Estimated by a model fitted to DFT

ML-r²SCAN+rVV10 run on Au(110)/Ti3Al(10-10) junction finished: ideal work of separation (W_sep) = 3.87 J m-2
ML-r²SCAN+rVV10 run on Co2MnGe(100)/PtSb(10-10) junction finished: ideal work of separation (W_sep) = 2.7 J m-2
ML-r²SCAN+rVV10 run on V3S(100)/NiSi2(111) junction finished: ideal work of separation (W_sep) = 3.03 J m-2
ML-r²SCAN+rVV10 run on PdSi(101)/Mn2Au(110) junction finished: ideal work of separation (W_sep) = 2.47 J m-2
ML-r²SCAN+rVV10 run on YTaO4(010)/Ag2BaSnSe4(001) junction finished: ideal work of separation (W_sep) = 0.61 J m-2
ML-r²SCAN+rVV10 run on Pm-3m BaMoO3(111) on R3m NiS(11-20) finished: ideal work of separation (W_sep) = 2.58 J m-2
ML-r²SCAN+rVV10 run on CdP2(100)/Lu2WO6(100) junction finished: ideal work of separation (W_sep) = 0.88 J m-2
ML-r²SCAN+rVV10 run on FeSn(20-21)/Ru5Si3(010) junction finished: ideal work of separation (W_sep) = 2.79 J m-2
ML-r²SCAN+rVV10 run on V2B3(010)/RuO2(100) junction finished: ideal work of separation (W_sep) = 5.1 J m-2
ML-r²SCAN+rVV10 run on PdSi(011)/Re(0001) junction finished: ideal work of separation (W_sep) = 3.51 J m-2
ML-r²SCAN+rVV10 run on Cu6Sn5(100)/CoGe(100) junction finished: ideal work of separation (W_sep) = 2.22 J m-2
ML-r²SCAN+rVV10 run on TaC(100)/NbAu2(11-20) junction finished: ideal work of separation (W_sep) = 2.7 J m-2